Learned estimates of DFT results for possibly hypothetical materials (not calculations):

V3Cr3Co8Ni19 (space group Cmmm) by ML-DFT (r2SCAN) → current spin polarization 13 %